Surrogate-model predictions

hexagonal Pd<sub>2</sub>Ge(11-21)/tetragonal CdAs<sub>2</sub>(110) / ML-estimated r2SCAN+rVV10 (remark: this method failed a lab check: work of separation) / work of separation 1.34 J/m²